At the ML-r2SCAN and HSE06 level, Gd2Hf5Mo4O25 (P2/c, No. 13) shows a high-frequency dielectric constant of 4.09. According to ML-r2SCAN+rVV10, P-3m1 BaMg2P2(10-11) on P-3m1 PdTe2(0001) (remark: this method failed a lab check) has a work of separation W_sep of 0.61 J/m^2. At the ML-r2SCAN+rVV10 level, a La6Sb3AsP2(001) slab (C2/m, No. 12) shows a vacuum work function of 3.92 eV. According to ML-r2SCAN, amorphous Si16.2Al13.1Ba9.3O61.4 (remark: a learned potential made the glass) has a static relative permittivity of 8.0. According to ML-HSE06, a KCaSb(210) slab (Pnma, No. 62) (from the bulk band edges) has a VBM depth below vacuum of 4.10 eV. At the ML-r2SCAN+rVV10 level, the neutral V_N defect in Ca2YN (P4/nmm, No. 129) (N-rich) shows a defect formation enthalpy ΔHf of 3.93 eV. At the ML-PBEsol level, TiNb4Cu3 (P4/mmm, No. 123) shows an intrinsic resistivity at 300 K of 39.6 micro-ohm cm. According to ML-r2SCAN, a Mg5Ir2(20-21) slab (P6_3/mmc, No. 194) has a surface energy σ of 1.18 J/m^2. At the ML-r2SCAN+rVV10 with HSE06 band edges level, the orthorhombic Sn2S3(101)/tetragonal BaMoO4(101) interface shows a hole barrier from Sn2S3 into BaMoO4 of 2.59 eV. According to ML-r2SCAN, Ti3GeC2 MAX phase has an incompressibility of 189 GPa. According to ML-r2SCAN, crystalline V3Zr on an a-Al2O3 substrate (remark: a learned potential made the glass) has an unrelaxed W_sep of 3.89 J/m^2. At the ML-PBE0 level, YSiBO5 (P2_1/c, No. 14) shows a static dielectric constant ε0 of 9.4.